Estimated by a model fitted to DFT

surrogate HSE06 hybrid DFT predicts that Mg on B's site next to Sc on B's site in h-BN (P63/mmc) (remark: shallow levels aren't counted) has an acceptor ionization energy (0/−) of 2.37 eV.

ML-predicted HSE06 hybrid DFT predicts that Ga on Si's site next to interstitial Mn in 4H-SiC (P63mc) (remark: shallow levels aren't counted) has an ε(+/0) − Ev of 1.67 eV.

ML-predicted HSE06 hybrid DFT predicts that a pair made of a manganese atom occupying a hafnium lattice site and a zirconium-on-oxygen antisite in HZO (HfZrO4) (#7) (an ordered alloy) (remark: shallow levels aren't counted) has an ε(2+/+) − Ev of 3.36 eV.

ML-HSE06 hybrid DFT predicts that As on O's site next to Mn on Zn's site in wurtzite ZnO (P63mc) (remark: shallow levels aren't counted) has an ε(3+/2+) − Ev of 0.02 eV.

ML-HSE06 hybrid DFT predicts that a pair made of an yttrium atom occupying an indium lattice site and a zinc monovacancy in IGZO (InGaZnO4) (#10) (an ordered alloy) (remark: shallow levels aren't counted) has an ε(+/0) − Ev of 1.14 eV.

estimated HSE06 hybrid DFT predicts that B on Si's site next to Y on Si's site in α-quartz SiO2 (P3221) (remark: shallow levels aren't counted) has an acceptor ionization energy (0/−) of 2.24 eV.

estimated HSE06 hybrid DFT gives a pair made of an aluminum atom occupying a gallium lattice site and an interstitial chromium atom in β-gallium oxide (remark: shallow levels aren't counted) an ε(3+/2+) − Ev of 1.39 eV.

ML-predicted HSE06 hybrid DFT predicts that Al on Ga's site next to Mn on Ga's site in zinc-blende GaAs (F-43m) (remark: shallow levels aren't counted) has an acceptor ionization energy (0/−) of 0.37 eV.

surrogate HSE06 hybrid DFT gives a pair made of an arsenic atom occupying an oxygen lattice site and an arsenic atom occupying an oxygen lattice site in zirconium silicate (ZrSiO4) (#141) (remark: shallow levels aren't counted) an ε(0/2−) − Ev of 3.97 eV.

ML-HSE06 hybrid DFT predicts that interstitial Be next to interstitial H in wurtzite GaN (P63mc) (remark: shallow levels aren't counted) has an ε(3+/+) − Ev of 1.44 eV.

estimated HSE06 hybrid DFT predicts that a pair made of silver at a substitutional site and oxygen at a substitutional site in diamond (carbon) (remark: shallow levels aren't counted) has an ε(2−/3−) − Ev of 4.61 eV.

surrogate HSE06 hybrid DFT gives a pair made of a tin atom occupying an yttrium lattice site and an interstitial chlorine atom in C-type yttrium oxide (remark: shallow levels aren't counted) an ε(2+/+) − Ev of 1.78 eV.